Machine-learning estimates for materials that may not exist

Task: estimate the ML-r²SCAN with HSE06 band edges result for vanadium on the Hf site in yavapaiite-type BaHf(PO$_4$)$_2$ (remark: further charges may be stable).
Answer: acceptor level (-/0) above E$_v$ 3.26 eV

Task: estimate the ML-DD-RSH-CAM result for Pd on Sr's site in Sr3SiO (space group Pnma) (remark: further charges may be stable).
Answer: acceptor level (-/0) above E$_v$ 0.10 eV

Task: estimate the ML-HSE06 result for Gd on the Ca site in CaZrGeO$_5$ (space group P-1, triclinic) (remark: further charges may be stable; 4f levels left out).
Answer: acceptor level (-/0) above E$_v$ 4.91 eV

Q: What does ML-HSE06 give for Te on Br's site in Pb2(BO3)Br (space group P321) (remark: further charges may be stable)?
A: The acceptor level (-/0) above E$_v$ is 1.60 eV.

Task: estimate the ML-r²SCAN+rVV10 with HSE06 band edges result for a Se-site vacancy in Ag$_2$GaAlSe$_4$ (space group I-4, tetragonal) (remark: further charges may be stable).
Answer: acceptor level (-/0) above E$_v$ 1.54 eV

Q: What does ML-DD-RSH-CAM give for a H_{i} center in TcB3O8 (space group P4/m) (remark: further charges may be stable)?
A: The acceptor level (-/0) above E$_v$ is 4.27 eV.

Q: What does ML-DD-RSH-CAM give for Na on the Ba site in double perovskite Ba$_2$InSbO$_6$ (remark: further charges may be stable)?
A: The acceptor level (-/0) above E$_v$ is 1.35 eV.

Task: estimate the ML-r²SCAN+rVV10 with HSE06 band edges result for a C-site vacancy in CSe (space group Pnma, orthorhombic) (remark: further charges may be stable).
Answer: acceptor level (-/0) above E$_v$ 1.90 eV

Q: What does ML-DD-RSH-CAM give for Mg on the Cu site in Li$_7$CuCl$_8$ (space group Fm-3m, cubic) (remark: further charges may be stable)?
A: The acceptor level (-/0) above E$_v$ is 6.20 eV.

Task: estimate the ML-DD-RSH-CAM result for Bi on Te's site in Ga2TeSe2 (space group I41md) (remark: further charges may be stable).
Answer: acceptor level (-/0) above E$_v$ 1.33 eV

Q: What does ML-r²SCAN with HSE06 band edges give for antisite Te on the Mg sublattice in Mg$_3$O$_2$Te (space group Cc, monoclinic) (remark: further charges may be stable)?
A: The acceptor level (-/0) above E$_v$ is 1.80 eV.

Task: estimate the ML-r²SCAN with HSE06 band edges result for Al on the C site in Ca$_2$(C$_2$O$_4$)(O$_2$) (space group C2/m, monoclinic) (remark: further charges may be stable).
Answer: acceptor level (-/0) above E$_v$ 1.98 eV

Q: What does ML-DD-RSH-CAM give for vanadium on the Ta site in LaTaO$_4$ (space group P2$_1$/c, monoclinic) (remark: further charges may be stable)?
A: The acceptor level (-/0) above E$_v$ is 3.18 eV.

Q: What does ML-HSE06 give for P on the Si site in Ba$_3$Ge$_2$Si$_2$Te (space group P2$_1$/m, monoclinic) (remark: further charges may be stable)?
A: The acceptor level (-/0) above E$_v$ is 1.27 eV.

Q: What does ML-HSE06 give for Sn on the Si site in Na$_5$Nd$_4$Si$_4$O$_{16}$F (space group I-4, tetragonal) (remark: further charges may be stable; 4f levels left out)?
A: The acceptor level (-/0) above E$_v$ is 5.20 eV.

Q: What does ML-r²SCAN+rVV10 with HSE06 band edges give for a S-site vacancy in Ag$_2$HgSiSe$_3$S (space group Cm, monoclinic) (remark: further charges may be stable)?
A: The acceptor level (-/0) above E$_v$ is 0.97 eV.